# ML estimates for real and hypothetical materials (not first-principles results)

formula, symmetry, method, result
Rb4OI2, I4/mmm, ML-r2SCAN+rVV10, frequency of the highest phonon mode 312 cm^-1
La2Ga4SnSb3, P-4m2, ML-DFT (r2SCAN), ρ × λ (worst axis) 79 ×10⁻¹⁶ Ω m²
In3Ga18Sn3B2Os, Amm2, ML-DFT (r2SCAN), density of states at the Fermi level with spin-orbit coupling 0.29 per eV per atom
LaZnAl4, R-3m, ML-DFT (r2SCAN), localised surface plasmon Q factor (−ε1/ε2) for 633 nm light 0.4
V3Ge (100)/FePt (001), -, ML-r2SCAN+rVV10, work function of V3Ge minus that of FePt -0.9 eV
SiV3O9, P-6c2, ML-r2SCAN+U, total magnetic moment per atom 0.03 μ_B/atom
Ti2Ta2W3, R-3m, ML-DFT (r2SCAN), modulus of elasticity 195 GPa
Mg4Bi2O, C2/m, ML-r2SCAN+rVV10, density of states at the Fermi level 0.11 per eV per atom
ZrV4O8, R-3m, ML-DFT (r2SCAN), transport spin polarisation 100 %
Y4PtSe3, I4/mmm, ML-DFT (r2SCAN), volume-normalised absorption cross-section of a small spherical particle in water over 400–700 nm 18 μm²/μm³
NaLiCaBr4, Pnma, ML-r2SCAN shifted to the HSE06 gap, "E_onset (direct absorption, α = 1/μm) 6.0 eV"
ScMg2Sn, F-43m, ML-DFT (r2SCAN), Pugh's ratio B/G 2.3